# Learned estimates of DFT results (not simulated directly)

compound, symmetry, functional, elastic constant C13 [GPa]
Sn2Ag7, P-31m, ML-DFT-r2SCAN, 63
LaNiAu, P-62m, ML-DFT-r2SCAN, 75
rhombohedral Ba3Fe3SnRh7, R-3, ML-DFT-r2SCAN, 58
triclinic Na25InBi10Se21S8, P-1, ML-DFT-r2SCAN, 19
tetragonal Fe2Pd9Bi, P4/mmm, ML-DFT-r2SCAN, 144
monoclinic CuNi2Pt2O9, C2/c, ML-r2SCAN and HSE06, 109
orthorhombic LaRuAl4, Pmma, ML-DFT-r2SCAN, 50
orthorhombic Al2CrFe3Ge3O13, Cmcm, ML-r2SCAN+U, 131